ML estimates for known or invented materials (not calculations):

With ML-DFT-r2SCAN, we obtain for AgCo/HfO2 (remark: a learned potential made the glass) a unrelaxed work of separation of 0.55 J/m².
Calculations on Mo3Pt on amorphous SiO2 with ML-DFT-r2SCAN (remark: a learned potential made the glass) yield a unrelaxed work of separation of 1.34 J/m².
Calculations on W3Bi/HfSiO4 with ML-DFT-r2SCAN (remark: a learned potential made the glass) yield a unrelaxed work of separation of 0.21 J/m².
Calculations on Tc3Ni/ZrO2 with ML-DFT-r2SCAN (remark: a learned potential made the glass) yield a unrelaxed work of separation of 2.49 J/m².
Calculations on Al3Tc/Al2O3 with ML-DFT-r2SCAN (remark: a learned potential made the glass) yield a unrelaxed work of separation of 1.56 J/m².
With ML-DFT-r2SCAN, we obtain for Ru3La on amorphous Al2O3 with 7 O/nm² between them (remark: a learned potential made the glass) a unrelaxed work of separation of 2.48 J/m².
Calculations on Pt3Sn on amorphous ZrO2 with 7 O/nm² between them with ML-DFT-r2SCAN (remark: a learned potential made the glass) yield a unrelaxed work of separation of 2.63 J/m².
With ML-DFT-r2SCAN, we obtain for Cu3Ca/HfO2 (remark: a learned potential made the glass) a unrelaxed work of separation of 2.34 J/m².
Calculations on Y3Pd/HfO2 with ML-DFT-r2SCAN (remark: a learned potential made the glass) yield a unrelaxed work of separation of 3.70 J/m².
With ML-DFT-r2SCAN, we obtain for largely disordered Zr3Pt on amorphous HfO2 (remark: a learned potential made the glass) a unrelaxed work of separation of 3.89 J/m².
With ML-DFT-r2SCAN, we obtain for Ta3W/HfO2, with 7 O/nm² at the interface (remark: a learned potential made the glass) a unrelaxed work of separation of 3.16 J/m².
With ML-DFT-r2SCAN, we obtain for crystalline RhW on amorphous HfO2 (remark: a learned potential made the glass) a unrelaxed work of separation of 2.60 J/m².
Calculations on FeNi/ZrO2 with ML-DFT-r2SCAN (remark: a learned potential made the glass) yield a unrelaxed work of separation of 1.96 J/m².
With ML-DFT-r2SCAN, we obtain for Si/Al2O3 (remark: a learned potential made the glass) a unrelaxed work of separation of 1.81 J/m².
Calculations on Al3Cd/Al2O3 with ML-DFT-r2SCAN (remark: a learned potential made the glass) yield a unrelaxed work of separation of 1.42 J/m².
With ML-DFT-r2SCAN, we obtain for largely disordered Cd3W on amorphous Al2O3 with 4.5 O/nm² between them (remark: a learned potential made the glass) a unrelaxed work of separation of 2.35 J/m².
Calculations on W3Rh on amorphous Al2O3 with ML-DFT-r2SCAN (remark: a learned potential made the glass) yield a unrelaxed work of separation of 2.24 J/m².
With ML-DFT-r2SCAN, we obtain for W3Nb/Al2O3 (remark: a learned potential made the glass) a unrelaxed work of separation of 2.67 J/m².
With ML-DFT-r2SCAN, we obtain for LuPt on amorphous HfO2 (remark: a learned potential made the glass) a unrelaxed work of separation of 2.96 J/m².
Calculations on Cu3Os on amorphous Al2O3 with 7 O/nm² between them with ML-DFT-r2SCAN (remark: a learned potential made the glass) yield a unrelaxed work of separation of 2.21 J/m².
With ML-DFT-r2SCAN, we obtain for largely disordered HfPt/ZrO2, with 4.5 O/nm² at the interface (remark: a learned potential made the glass) a unrelaxed work of separation of 4.56 J/m².
Calculations on crystalline HfAlC2/HfO2 with ML-DFT-r2SCAN (remark: a learned potential made the glass) yield a unrelaxed work of separation of 3.27 J/m².
With ML-DFT-r2SCAN, we obtain for Cd3Ba/ZrO2 (remark: a learned potential made the glass) a unrelaxed work of separation of 1.66 J/m².
With ML-DFT-r2SCAN, we obtain for Tc3Zr/ZrO2 (remark: a learned potential made the glass) a unrelaxed work of separation of 3.40 J/m².